Y3UGaGe4 (P4/mmm, no. 123) by ML-DFT (PBEsol) -> shear modulus μ 49 GPa
AgNbO3/PbTiO3 on Ba0.5Pb0.5TiO3(001) by an ML model of a dielectric-dependent hybrid + SOC (remark: this method failed a lab check) -> hole barrier from AgNbO3 into PbTiO3 -0.3 eV
Ta5Ru4Rh (P4/mmm, no. 123) by ML-DFT (r2SCAN) -> formation energy -0.4 eV per atom
ZnSe/In0.75Al0.25As0.25P0.75 on GaAs(110) by ML-HSE06 + SOC (remark: this method failed a lab check) -> electron barrier from ZnSe into In0.75Al0.25As0.25P0.75 0.0 eV
Sr2FeO4 (Pnma, no. 62) by ML-r²SCAN+U, with HSE06's ε∞ -> static dielectric constant 12
IrGa on 3C-SiC(001) by ML-r²SCAN with HSE06 band edges (remark: this method failed a lab check) -> barrier height Φ_Bn 0.7 eV
PbMg(BS3)2 (R-3) by ML-r²SCAN+rVV10 -> estimated band gap 0.6 eV
Pb2SSe (R3m, no. 160), substitutional F on the Se site (F_Se), at the chemical potential limit most favorable to the defect by ML-r²SCAN+rVV10 with HSE06 band edges (remark: further charges may be stable) -> energy of defect formation with the Fermi level at the gap centre 0.7 eV